Estimates from a network trained on simulations (not simulated directly):

Al1 Ga1 In2 N4 (space group P1̄) | ML-DFT (r2SCAN) | formation energy from the elements: -0.6 eV per atom